Estimates, from a fitted model

# ML-estimated ionization energy [eV]; ML-estimated volume modulus [GPa]; ML-estimated Debye temperature θ_D [K]
Zn1.06Sn0.94N2: 5.83, 136, 458
Zn0.64Sn1.36N2: 5.56, 137, 445
K2Cd5As4 (No. 63): 4.15, 35.3, 195
ZnCuC4O4N4: 7.40, 29.6, 277
K2AgN: 2.69, 26.5, 200
Ir2S2.92O0.08: 5.67, 176, 347
TiGe3O5: 5.83, 60, 388
Sb0.6Bi1.4S3: 5.65, 34.2, 194
CdH2: 5.83, 28.4, 243
N2Se3: 5.77, 15.3, 166
BFeSF: 5.86, 50, 365
Hf0.9Ti0.1N1.33: 4.46, 235, 474